{"formula": "Hf6SnPbO16", "sg": "I-4m2", "xc": "ML-r2SCAN meta-GGA", "highest phonon frequency [cm-1]": 745}
{"formula": "BaRuInGa2", "sg": "P4/mmm", "xc": "ML-r2SCAN meta-GGA", "unscreened plasma energy of free electrons [eV]": 2.96}
{"formula": "InRuO3", "sg": "P2_1/c", "xc": "ML-r2SCAN meta-GGA", "resistivity times mean free path along best axis [×10⁻¹⁶ Ω m²]": 140}
{"formula": "Ca2Zn3InAl4", "sg": "P-4m2", "xc": "ML-r2SCAN meta-GGA", "width of hyperbolic range [eV]": 0.008}
{"formula": "Th3InGe2Pd3Au3", "sg": "Pm-3m", "xc": "ML-r2SCAN meta-GGA", "unscreened plasma energy of free electrons [eV]": 3.70}
{"formula": "Na5Mo4O12", "sg": "P-1", "xc": "ML-r2SCAN meta-GGA", "density [g/cm³]": 4.64}
{"formula": "Lu4Al4O11", "sg": "P-1", "xc": "ML-r2SCAN meta-GGA", "elastic constant (C66) [GPa]": 128.6}
{"formula": "Y3PdIn3Si2", "sg": "P-62m", "xc": "ML-r2SCAN meta-GGA", "unscreened plasma energy of free electrons [eV]": 3.19}
{"formula": "HfCe3O8", "sg": "P-1", "xc": "ML-r2SCAN meta-GGA", "strongest infrared line [cm-1]": 287}
{"formula": "ZrTaCo3NiB3", "sg": "P4/mmm", "xc": "ML-r2SCAN meta-GGA", "states at the Fermi level [per eV per atom]": 0.449}
{"formula": "Rb3Lu3In3AgTe11(10-14) surface", "sg": "R-3m", "case": "from the bulk band edges", "xc": "ML-HSE06 hybrid DFT", "electron affinity [eV]": 3.49}
{"formula": "Y2AgSe", "sg": "Cmcm", "xc": "ML-r2SCAN meta-GGA", "reflectance (650 nm) [%]": 58.3}
{"formula": "PbCoUS3", "sg": "Cmcm", "xc": "ML-r2SCAN meta-GGA", "magnetic moment [μB per atom]": 0.017}
{"formula": "CuGaMo2O8", "sg": "C2/c", "xc": "ML-r2SCAN meta-GGA", "elastic constant (C66) [GPa]": 55.0}
{"formula": "Ca2Pt3Zn2", "sg": "C2/m", "xc": "ML-r2SCAN meta-GGA", "plasmonic quality −ε1/ε2 at 633 nm": 0.36}
{"formula": "Mg24Ga8Pd3Au", "sg": "P-62m", "xc": "ML-r2SCAN meta-GGA", "mean interband ε2 from 800 to 2500 nm": 66.8}